ML estimates for real and hypothetical materials (not calculations)

Ag2Ga2GeO6 in C2/m; ML-r²SCAN; compressional wave velocity 5.1 km/s
Al2Si2AgAu in No. 164; ML-r²SCAN; compressional wave velocity 4.7 km/s
PbCu in No. 10; ML-r²SCAN; compressional wave velocity 2.8 km/s
La3Zn2Cu6Ag9Au4 in P-42m; ML-r²SCAN; compressional wave velocity 3.6 km/s
hexagonal LiAl2O6H6Br; ML-r2SCAN+rVV10; compressional wave velocity 5.8 km/s
GaIn2Ag3Te6 in No. 5; ML-r2SCAN+rVV10; compressional wave velocity 3.3 km/s
Hf3FeC4 in C2/m; ML-r²SCAN; compressional wave velocity 6.4 km/s
LuF3 in No. 227; ML-r²SCAN; compressional wave velocity 5.1 km/s